Rough figures, taken from calculations and perturbed at random

| Crystal | Symmetry | Case | Method | Complex binding energy for (Nb(Zr)–Y(Zr))²⁻ formed from Nb(Zr)¹⁻ + Y(Zr)¹⁻ (positive if bound) [eV] |
|---|---|---|---|---|
| monoclinic ZrO2 | P21/c | Nb on Zr's site next to Y on Zr's site | approximate HSE06 | 0.07 |